Estimated by a model fitted to DFT

| formula | space group | system | theory | result |
|---|---|---|---|---|
| hafnon (hafnium orthosilicate) | - | C_O–N_O pair | ML-estimated DFT-HSE06 | binding energy (energy cost of separating the pair) for Fermi level at the valence band maximum -3.24 eV |
| beta-Ga2O3 | C2/m | Ca on Ga's site next to Nb on Ga's site | surrogate DFT-HSE06 | binding energy (energy cost of separating the pair) for Ca_Ga^{-} + Nb_Ga^{2+} -> (Ca_Ga-Nb_Ga)^{+} 1.07 eV |
| wurtzite GaN | P63mc | Al on Ga's site next to Nb on Ga's site | ML-predicted DFT-HSE06 | binding energy (energy cost of separating the pair) for Al_Ga^{0} + Nb_Ga^{+} -> (Al_Ga-Nb_Ga)^{+} 0.03 eV |
| theta-aluminum oxide | - | F_O–Nb_Al pair | estimated DFT-HSE06 | binding energy (energy cost of separating the pair) for F_O^{-} + Nb_Al^{-} -> (F_O-Nb_Al)^{2-} 1.25 eV |
| monoclinic hafnia | #14 | Hf_O–H_i pair | ML-estimated DFT-HSE06 | binding energy (energy cost of separating the pair) for Hf_O^{0} + H_i^{+} -> (Hf_O-H_i)^{+} 1.52 eV |
| monoclinic zirconium dioxide | #14 | Hf_Zr–Lu_Zr pair | ML-estimated DFT-HSE06 | binding energy (energy cost of separating the pair) for Fermi level at the host's own trapped hole's level 0 eV |
| HZO (HfZrO4) | #7 | C_O–Na_Hf pair, ordered alloy | ML-estimated DFT-HSE06 | binding energy (energy cost of separating the pair) for C_O^{2+} + Na_Hf^{3-} -> (C_O-Na_Hf)^{-} 1.92 eV |
| rutile TiO2 | P42/mnm | Sr on Ti's site next to interstitial Be | estimated DFT-HSE06 | binding energy (energy cost of separating the pair) for neutral defects 5.36 eV |
| bixbyite indium(III) oxide | #206 | Hf_In–Na_i pair | ML-predicted DFT-HSE06 | binding energy (energy cost of separating the pair) for Hf_In^{+} + Na_i^{+} -> (Hf_In-Na_i)^{2+} -0.32 eV |
| gallium(III) arsenide (GaAs) | - | Al_Ga–Se_As pair | ML-predicted DFT-HSE06 | binding energy (energy cost of separating the pair) for Al_Ga^{0} + Se_As^{+} -> (Al_Ga-Se_As)^{+} 0.03 eV |
| quartz (silicon dioxide) | #154 | V_O–Cu_i pair | ML-estimated DFT-HSE06 | binding energy (energy cost of separating the pair) for Fermi level at the valence band maximum -2.41 eV |
| germanium (Ge) | - | Au_Ge–B_Ge pair | ML-DFT-HSE06 | binding energy (energy cost of separating the pair) for Au_Ge^{0} + B_Ge^{-} + h⁺ -> (Au_Ge-B_Ge)^{0} 0.04 eV |